Estimates from a network trained on simulations (not simulated directly)

According to ML-r2SCAN, a (10-10)-oriented SrNi2O6 surface (space group P-31m, No. 162) (from the bulk band edges) has an ionization potential of 6.37 eV.
At the ML-r²SCAN+rVV10 level, AsTe2 (space group P21/c) shows a shear modulus of 10.9 GPa.
At the ML-r²SCAN+rVV10 level, non-crystalline Al2O3-ZnO-In2O3 (molar ratio 33.8:62.1:4.1) (remark: a learned potential made the glass) shows a formation energy of -2.46 eV/atom.
According to ML-r²SCAN+rVV10, strontium metatantalate (100) on an AlGaAs2(100) [zincblende (110)] substrate (remark: this method failed a lab check) has a work of separation of 1.32 J/m².